Formula & Functional & Remark & Estimated Tauc optical gap [eV] \\
\hline
arsenic-sulfur glass (25 at.% As and 75 at.% S) & ML-r2SCAN with HSE06's shift & a learned potential made the glass; this method failed a lab check & 2.22 \\